Predictions of a model fitted to DFT for possibly hypothetical materials (not calculations):

With ML-r2SCAN, we obtain for TaCMg6 [P-6m2, #187] an ωp,max of 4.12 eV. Calculations on Bi2Pd8As [C2/m, #12] with ML-r2SCAN yield an ωp,max of 4.36 eV. Calculations on Pd4Li5As [P4/m, #83] with ML-r2SCAN yield an ωp,max of 5.27 eV. With ML-r2SCAN, we obtain for Au4CeSi2 [Cmmm, #65] an ωp,max of 5.26 eV. With ML-r2SCAN, we obtain for Al3Cu4MgCa2 [P-4m2, #115] an ωp,max of 6.06 eV. Calculations on SnMg2 [P-62m, #189] with ML-r2SCAN yield an ωp,max of 4.52 eV. Calculations on V2Cr2Al [R-3m] with ML-r2SCAN yield an ωp,max of 2.98 eV. Calculations on Te8MgNi4 [I4/mmm, #139] with ML-r2SCAN yield an ωp,max of 3.55 eV.